compound & symmetry & theory & estimated band-gap energy [eV] \\
\hline
Cs1 F6 Ge2 Tl1 & No. 15 & ML-hybrid DFT (HSE06) & 4.65 \\